Surrogate-model predictions

We ran estimated HSE06 on the nearest-neighbour configuration of the Fe_Al substitutional defect and the Co interstitial in α-Al2O3 and found that its energy released by the reaction Fe_Al(-1) + Co_i(+1) → Fe_Al–Co_i(0) is 1.18 eV.
We ran estimated HSE06 on the As_Hf-F_i pair in monoclinic HfO2 (P21/c) and found that its binding energy (positive if they attract) (As_Hf(+1) + F_i(+1) → As_Hf–F_i(+2)) is 0.08 eV.
When the 1NN complex of C on the Si sublattice with interstitial Co in 4H-SiC (P63mc) is calculated with ML-predicted HSE06, the binding energy of the complex formed via C_Si(0) + Co_i(0) → C_Si–Co_i(0) is 1.37 eV.
When C on O's site next to N on O's site in α-quartz GeO2 is calculated with ML-estimated HSE06, the association energy for C_O(+1) + N_O(0) → C_O–N_O(+1) is 3.65 eV.
We ran surrogate HSE06 on a vacant N site immediately neighbouring Y on the Ga sublattice in hexagonal GaN and found that its complex binding energy with E_F at the valence band's top is 0.42 eV.
We ran ML-estimated HSE06 on Zn substituting for W paired with Si substituting for Se at nearest-neighbour distance in 2H-WSe2 and found that its binding energy for E_F pinned at mid-gap is 0.59 eV.
We ran ML-estimated HSE06 on Ge on Sr's site next to a vacancy of Ti in tetragonal SrTiO3 and found that its binding energy (positive if they attract) (Fermi level at the conduction band's bottom) is 0.23 eV.
When a defect pair of the vanadium interstitial and the beryllium interstitial in Si is calculated with ML-HSE06 (remark: shallow levels aren't counted), the (2+/+) charge transition level above the VBM is 0.09 eV.
We ran ML-estimated HSE06 on Ga substituting for Hf next to a Sc atom occupying a Zr site in Hf0.5Zr0.5O2 in hafnia's polar orthorhombic form, with Hf and Zr in alternate (001) planes and found that its binding energy (attraction positive) for Ga_Hf(-3) + Sc_Zr(-1) → Ga_Hf–Sc_Zr(-4) is -0.3 eV.
We ran estimated HSE06 on the Si_In-Na_i complex in crystalline InGaZnO4, with Ga and Zn ordered in rows and found that its binding energy when E_F lies at the conduction band's bottom is -0.06 eV.
We ran ML-predicted HSE06 on interstitial Zr with charge 0 in ZnSe (zinc-blende) and found that its activation energy for migration is 1.3 eV.
We ran estimated HSE06 on Mg on the Si sublattice in the first coordination shell of a single Na atom replacing Si in zircon-type HfSiO4 (remark: shallow levels aren't counted) and found that its -3/-4 thermodynamic level (from VBM) is 3.34 eV.
When Hf migration by the vacancy mechanism in ZnTe (F-43m) (zinc-blende, on Zn's site, paired with a vacancy of Zn, charge -2) is calculated with estimated HSE06, the energy barrier for diffusion (excluding formation) is 1.6 eV.
We ran ML-r2SCAN on the Ti interstitial [+3] in ZrO2 (P21/c) (monoclinic) and found that its migration enthalpy is 2.47 eV.
We ran ML-estimated HSE06 on the 1NN complex of the Hf_Al substitutional defect with Sn substituting for Al in wurtzite AlN (P63mc) and found that its pair binding energy for a Fermi level at mid-gap is -0.56 eV.
When the nearest-neighbour configuration of a single Se atom replacing As and substitutional Si on the Ga site in zinc-blende GaAs (F-43m) is calculated with estimated HSE06, the binding energy of the pair in charge state +2 is -0.57 eV.
We ran ML-predicted r2SCAN on the -1 state of P(O) diffusing via V(O) in SiO2 (P3221) (α-quartz) and found that its hopping barrier for long-range diffusion is 4.73 eV.
We ran ML-estimated HSE06 on C on Ge's site next to Zn on Ge's site in Ge-I and found that its association energy for C_Ge(0) + Zn_Ge(-2) → C_Ge–Zn_Ge(-2) is 0.4 eV.
When Al occupying one Mo site immediately neighbouring one Ge atom in place of a host Mo atom in molybdenite (MoS2) (P63/mmc) is calculated with ML-HSE06 (remark: shallow levels aren't counted), the location of ε(-2/-3) above the valence band edge is 0.87 eV.
When a H_i interstitial beside a Mo_In substitution in bixbyite In2O3 is calculated with estimated HSE06, the complex binding energy, Mo_In(+1) + H_i(+1) + e⁻ → Mo_In–H_i(+1) is -0.28 eV.
We ran ML-estimated HSE06 on the Ti_La-Na_i pair in hexagonal La2O3 (remark: shallow levels aren't counted) and found that its transition level above valence band (+2/+1) is 3.77 eV.
When a complex of a Br atom occupying an O site and a C_O substitution in β-Ga2O3 (C2/m) is calculated with ML-HSE06 (remark: shallow levels aren't counted), the transition level above valence band (+5/+1) is 1.96 eV.
When a Re_B substitution next to a Ti atom occupying a B site in c-BN is calculated with ML-estimated HSE06 (remark: shallow levels aren't counted), the -1/-2 charge-state transition energy above the VBM is 5.63 eV.
When As on C's site next to In on C's site in C (Fd-3m) is calculated with ML-predicted HSE06, the fixed-charge binding energy for As_C(+1) + In_C(+1) → As_C–In_C(+2) is -0.5 eV.
When Cr at an interstitial site with substitutional In on the Si site as its nearest neighbour in zircon, ZrSiO4 is calculated with ML-estimated HSE06 (remark: shallow levels aren't counted), the energy of the +1/0 transition above the valence band top is 3.53 eV.
We ran estimated HSE06 on the Ge vacancy directly beside the Ba-on-Si substitution in SiGe, ordered as zinc blende (the real alloy is random) and found that its binding energy at E_F = the conduction band's bottom is 2.41 eV.
We ran surrogate HSE06 on Nb on Si's site next to interstitial N in β-Si3N4 (remark: shallow levels aren't counted) and found that its 0/-1 level below the conduction band minimum is 2.36 eV.